Surrogate-model predictions

| Formula | Space group | System | Method | Remark | Result |
|---|---|---|---|---|---|
| 2H-MoS2 | P63/mmc | Al on the Mo sublattice paired with interstitial Li at nearest-neighbour distance | ML-HSE06 | shallow levels aren't counted | 0/-1 ionization level above the VBM 0.13 eV |
| α-Al2O3 | - | substitutional N on the O site with S on the O sublattice as its nearest neighbour | ML-HSE06 | shallow levels aren't counted | transition level above valence band (+4/+3) 0.37 eV |
| germanium | - | Cl_i defect next to substitutional Bi on the Ge site | ML-predicted HSE06 | shallow levels aren't counted | (+1/0) level measured from the valence band maximum 0.4 eV |
| β-Ga2O3 | - | 1NN complex of the Na-on-Ga substitution with a single B atom replacing Ga | estimated HSE06 | shallow levels aren't counted | ε(0/-1) referenced to the valence band edge 1.25 eV |
| wurtzite AlN | - | first-neighbour pair formed by one Cr atom in an interstitial position and an extra Ni atom between lattice sites | surrogate HSE06 | shallow levels aren't counted | +1/0 charge-state transition energy above the VBM 3.79 eV |
| diamond cubic Si | Fd-3m | 1NN complex of the N_i defect with Pd at a site normally held by Si | ML-HSE06 | shallow levels aren't counted | ε(+1/0) − E_V 0.38 eV |
| wurtzite GaN | - | nearest-neighbour configuration of the As_Ga substitutional defect and a single Be interstitial | ML-estimated HSE06 | shallow levels aren't counted | transition level above valence band (+4/+2) 1.18 eV |
| ZrSiO4 | I41/amd | nearest-neighbor pair of an O_i interstitial and a lithium atom occupying a silicon site | estimated HSE06 | shallow levels aren't counted | -3/-5 level, VBM-referenced 4.37 eV |
| Hf0.5Zr0.5O2 in hafnia's polar orthorhombic form, with Hf and Zr in alternate (001) planes | - | complex of substitutional Ga on the Zr site and the Co interstitial at nearest-neighbour separation | surrogate HSE06 | shallow levels aren't counted | transition level above valence band (0/-1) 4.36 eV |
| tetragonal SrTiO3 | - | As on Sr's site next to Ge on Sr's site | ML-estimated HSE06 | shallow levels aren't counted | thermodynamic charge transition level (-1/-3) from the valence band 3.33 eV |
| α-quartz SiO2 | - | C on O's site next to a vacancy of Si | ML-predicted HSE06 | shallow levels aren't counted | position of the +1/0 level above the VBM 3.84 eV |
| anatase TiO2 | I41/amd | Be on Ti's site next to interstitial Co | ML-estimated HSE06 | shallow levels aren't counted | +1/0 thermodynamic level (from VBM) 1.83 eV |
| zinc-blende AlAs | F-43m | F substituting for As and Mn on the Al sublattice on neighbouring sites | surrogate HSE06 | shallow levels aren't counted | ε(+1/0) − E_V 1.22 eV |
| crystalline InGaZnO4, with Ga and Zn ordered in rows | - | nearest-neighbour configuration of a single Ga atom replacing Zn and P substituting for Zn | ML-predicted HSE06 | shallow levels aren't counted | thermodynamic +4/+2 level above the valence band 1.96 eV |
| zinc-blende GaAs | F-43m | nearest-neighbour configuration of a single Al atom replacing Ga and Fe substituting for Ga | surrogate HSE06 | shallow levels aren't counted | transition level above valence band (0/-1) 0.5 eV |
| zinc-blende GaP | - | complex of Al in place of one Ga atom and a Ni interstitial | surrogate HSE06 | shallow levels aren't counted | +1/0 level relative to the VBM 0.51 eV |
| polar orthorhombic HfO2 | - | substitutional Mg on the Hf site directly beside an interstitial O atom | ML-HSE06 | shallow levels aren't counted | energy of the +1/0 transition above the valence band top 0.95 eV |
| 2H-S2W | - | pair made of the vanadium interstitial and a Ta substitutional on W | ML-DFT-HSE06 | shallow levels aren't counted | (1+/0) CTL above the VBM 1.1 eV |
| BN | F-43m | N_B-S_N pair | ML-estimated HSE06 | shallow levels aren't counted | transition level above valence band (+1/0) 3.57 eV |
| quartz-type GeO2 | - | one O atom in an interstitial position immediately neighbouring substitutional Sn on the Ge site | ML-predicted HSE06 | shallow levels aren't counted | transition level above valence band (+1/0) 1.66 eV |
| monoclinic ZrO2 | - | niobium at a zirconium site next to a Mn_i interstitial | ML-HSE06 | shallow levels aren't counted | +1/0 ionization level above the VBM 3.7 eV |
| hafnon, HfSiO4 | - | complex of Cu at a Si site and Ti replacing a Hf atom | ML-HSE06 | shallow levels aren't counted | transition level above valence band (0/-1) 1.47 eV |
| bixbyite Sc2O3 | - | Hf-on-Sc substitution as a nearest neighbour of La at a site normally held by Sc | ML-HSE06 | shallow levels aren't counted | ε(+1/-1) − E_V 5.16 eV |
| beta-Si3N4 | P63/m | nearest-neighbour pair of the Sc-on-Si substitution and the O_N substitutional defect | ML-HSE06 | shallow levels aren't counted | 0/-2 thermodynamic level (from VBM) 4.72 eV |